{"compound": "Mn3Rh2Ca2B4", "space_group": "Pm-3m, cubic", "method": "ML-r²SCAN", "E_coh [eV per atom]": 4.85}
{"compound": "Al4Cu3ZnS12", "space_group": "Im-3, cubic", "method": "ML-r2SCAN+U", "reflectivity at 550 nm [%]": 22.0}
{"compound": "In0.3125Ga0.6875P0.5625Sb0.4375/In0.25Al0.75As0.875Sb0.125 heterojunction, strained to InP (001)", "method": "ML-HSE06 with spin–orbit coupling", "estimated bandgap of In0.3125Ga0.6875P0.5625Sb0.4375 [eV]": 0.97}
{"compound": "Mg9H13NO6S", "space_group": "P2_1, monoclinic", "method": "ML-r2SCAN+rVV10 shifted to the HSE06 gap", "double refraction at long wavelengths": 0.0127}
{"compound": "La4Ge2Bi8Pd", "space_group": "C2/m, monoclinic", "method": "ML-r2SCAN+rVV10", "N(EF) including spin-orbit coupling [per eV per atom]": 0.433}
{"compound": "ZnErCsTe3", "space_group": "Cmcm, orthorhombic", "system": "Mn_Er, optimal growth conditions for forming the defect", "method": "ML-r2SCAN+rVV10 with HSE06 band edges", "remark": "further charges may be stable", "formation energy at the VBM for charge state +1 [eV]": 0.75}
{"compound": "Sr3Cu2Ge9", "space_group": "Immm", "method": "ML-r²SCAN", "reflectivity at 633 nm [%]": 57.9}
{"compound": "Fe7Si2O12", "space_group": "C2/c, monoclinic", "method": "ML-r2SCAN+U shifted to the HSE06 gap", "refractive index in the long-wavelength limit": 2.16}